Output of a DFT surrogate for possibly hypothetical materials

We ran ML-r2SCAN+rVV10 with HSE06 band edges on Mg on the Ga site in ordered GaP0.5As0.5 [I-42d] (in the growth that favours it most) (remark: further charges may be stable) and found that its formation energy with Fermi level in mid gap is 0.30 eV.

When Co on the Te site in Cs5Ge2TeS6 [P-1] (in the growth that favours it most) is calculated with ML-r2SCAN with HSE06 band edges (remark: further charges may be stable), the formation energy with Fermi level in mid gap is 1.47 eV.

When H on F's site in LiH4F5 [I4/m] (in the growth that favours it most) is calculated with ML-r2SCAN+rVV10 with HSE06 band edges (remark: further charges may be stable), the formation energy with Fermi level in mid gap is 2.12 eV.

We ran ML-r2SCAN with HSE06 band edges on F on O's site in Sr5Sn4TiO15 [Cm] (in the growth that favours it most) (remark: further charges may be stable) and found that its formation energy with Fermi level in mid gap is -0.41 eV.

When interstitial Co in MgSb2O6 [P-31m] (in the growth that favours it most) is calculated with ML-r2SCAN with HSE06 band edges (remark: further charges may be stable), the formation energy with Fermi level in mid gap is 0.29 eV.

We ran ML-r2SCAN with HSE06 band edges on Al on Be's site in Zn3BeSe4 [P-43m] (in the growth that favours it most) (remark: further charges may be stable) and found that its formation energy with Fermi level in mid gap is -0.15 eV.

When In on the Cd site in ordered CdTe0.25Se0.75 [R3m] (in the growth that favours it most) is calculated with ML-r2SCAN+rVV10 with HSE06 band edges (remark: further charges may be stable), the formation energy with Fermi level in mid gap is -0.25 eV.

When an O self-interstitial in ZrBaO3 [Pm-3m] (in the growth that favours it most) is calculated with ML-r2SCAN with HSE06 band edges (remark: further charges may be stable), the formation energy with Fermi level in mid gap is 2.04 eV.

When a vacancy on the Lu sublattice in ZnLuKS3 [Cmcm] (in the growth that favours it most) is calculated with ML-r2SCAN+rVV10 with HSE06 band edges (remark: further charges may be stable), the formation energy with Fermi level in mid gap is 1.37 eV.

When Sc on the O site in MgSeO3 [Pnma] (in the growth that favours it most) is calculated with ML-r2SCAN with HSE06 band edges (remark: further charges may be stable), the formation energy with Fermi level in mid gap is 6.69 eV.

We ran ML-r2SCAN+rVV10 with HSE06 band edges on interstitial S in Cd8Ga8AsP7S8 [P1] (in the growth that favours it most) (remark: further charges may be stable) and found that its formation energy with Fermi level in mid gap is 2.20 eV.

When Br on the S site in HgCu2GeS4 [Pmn2_1] (in the growth that favours it most) is calculated with ML-r2SCAN with HSE06 band edges (remark: further charges may be stable), the formation energy with Fermi level in mid gap is 0.87 eV.

When Ga on the Ge site in ordered Sn0.5Ge0.5Te [R3m] (in the growth that favours it most) is calculated with ML-r2SCAN+rVV10 with HSE06 band edges (remark: further charges may be stable), the formation energy with Fermi level in mid gap is 0.38 eV.

When a H interstitial in GaBi25O39 [P1] (in the growth that favours it most) is calculated with ML-r2SCAN with HSE06 band edges (remark: further charges may be stable), the formation energy with Fermi level in mid gap is 0.09 eV.

When Na on the Te site in Na2TeO3 [P2_1/c] (in the growth that favours it most) is calculated with ML-r2SCAN+rVV10 with HSE06 band edges (remark: further charges may be stable), the formation energy with Fermi level in mid gap is 2.88 eV.

We ran an ML model of the study of a defect (r2SCAN, against HSE06's band edges) on a Ga interstitial in TaAlO4 [C2/m] (remark: further charges may be stable) and found that its defect's formation energy in mid-gap, under the growth that favours it is 1.04 eV.